Estimated by a model fitted to DFT

ML-predicted r²SCAN+rVV10 predicts that P63/mmc Nb2GaC(0001) on F-43m InAs(111)A (remark: this method failed a lab check: work of separation) has an interface separation energy of 3.17 J/m^2.
ML-predicted r²SCAN+rVV10 predicts that the Cmcm CaPtO3 (110)/Fm-3m HfO2 (110) interface has an interface separation energy of 2.64 J/m^2.
ML-predicted r²SCAN+rVV10 gives P4/mmm NbRu(111) on P63mc MoN(10-11) an interface separation energy of 4.01 J/m^2.
ML-predicted r²SCAN+rVV10 predicts that Ibam Ti6Ge5(010) on Im-3m Fe(110) has an interface separation energy of 3.86 J/m^2.
ML-predicted r²SCAN+rVV10 gives the Fm-3m Al (111)/P6_3/mmc K3Sb (10-10) interface (remark: this method failed a lab check: work of separation) an interface separation energy of 0.54 J/m^2.
ML-predicted r²SCAN+rVV10 gives the P6_3mc ZnO (11-20)/Pa-3 FeS2 (100) interface an interface separation energy of 1.89 J/m^2.
ML-predicted r²SCAN+rVV10 predicts that the Fm-3m Al (100)/P6_3/mcm Nb5N6 (10-10) interface has an interface separation energy of 2.96 J/m^2.
ML-predicted r²SCAN+rVV10 gives the P2_1/m ZrTe3 (10-1)/P6_3/mmc Ru (0001) interface an interface separation energy of 2.25 J/m^2.
ML-predicted r²SCAN+rVV10 predicts that Cu(111) on NiSi(111) (MnP structure) (remark: this method has passed no lab check, and failed one on pairs that react) has a work of interfacial separation per unit area of 2.99 J/m^2.
ML-predicted r²SCAN+rVV10 gives the I-42m Cu2CdGeTe4 (001)/R-3m RbSmO2 (0001) interface an interface separation energy of 0.41 J/m^2.
ML-predicted r²SCAN+rVV10 gives I-42d AgInS2(101) on Pm-3m BaZrO3(110) an interface separation energy of 0.97 J/m^2.
ML-predicted r²SCAN+rVV10 gives I-42d MgSiAs2(100) on Cmcm KCuO2(110) an interface separation energy of 1.75 J/m^2.
ML-predicted r²SCAN+rVV10 predicts that the P6/mmm SrPd5 (11-21)/Pnma YAlO3 (110) interface (remark: this method failed a lab check: work of separation) has an interface separation energy of 1.32 J/m^2.
ML-predicted r²SCAN+rVV10 predicts that the P4/mmm SrNb4O6 (001)/P4/nmm BiOI (001) interface (remark: this method failed a lab check: work of separation) has an interface separation energy of 1.04 J/m^2.
ML-predicted r²SCAN+rVV10 gives P-6m2 WC(10-10) on P63/mmc Sr(0001) an interface separation energy of 2.59 J/m^2.
ML-predicted r²SCAN+rVV10 predicts that the Pnma TiB (101)/Fm-3m LaSe (100) interface has an interface separation energy of 1.89 J/m^2.